However they are worded, all statements below give machine-learned estimates of the named method's results, not calculations or measurements. Some random noise has been added.

In the case of one Cl atom in an interstitial position at the boundary between SiGe (100) and a film of FeB4 (relaxed from COD 1512396) (remark: an idealized interface), the segregation energy from ML-predicted r²SCAN is -2.6 eV.
In this work, the best-site segregation energy (interface minus semiconductor interior) for Te substituting for Ge at an interface site in the Hf5Si3/Ge (100) stack (remark: an idealized interface) at the ML-predicted r²SCAN level is about -2.4 eV.
Within the ML-predicted r²SCAN approximation, the interfacial dopant segregation energy for Bi substituting for Si at the Mo/Si (111) interface (remark: an idealized interface) takes the value -0.3 eV.
Density functional theory with ML-predicted r²SCAN puts the interfacial dopant segregation energy for an interface between Ir2Si and Ge (110) containing C at a site normally held by Ge (remark: an idealized interface) at about -0.6 eV.
The ML-predicted r²SCAN functional places the interface segregation energy (lowest-energy interface site minus semiconductor bulk site) for the Sc/Ge (111) heterointerface hosting the Te_Ge substitutional defect (remark: an idealized interface) at about -4.10 eV.
As for an interface between La5Si3 and Si (100) containing one Te atom in place of a host Si atom (remark: an idealized interface), the segregation energy (minimum dopant energy over interface sites minus its energy within the semiconductor) with ML-predicted r²SCAN comes out at -3.1 eV.
Next is an interface between Pt2Ge and Si (111) containing an interstitial C atom (remark: an idealized interface), where ML-predicted r²SCAN puts the energy of segregation (dopant at the optimal interface site minus dopant in the semiconductor) at -1.99 eV.
The ML-predicted r²SCAN functional places the energy of segregation (dopant at the optimal interface site minus dopant in the semiconductor) for the YPt3/Ge (100) interface with a single Ru interstitial (remark: an idealized interface) at -1.6 eV.
